At the ML-r2SCAN level, KWNbO6 (space group Ima2) shows a spin-orbit-corrected cohesive energy E_coh of 6.16 eV per atom.
According to ML-r2SCAN, Au5Ti3 (space group P4/mmm) has a spin-orbit-corrected cohesive energy E_coh of 4.46 eV per atom.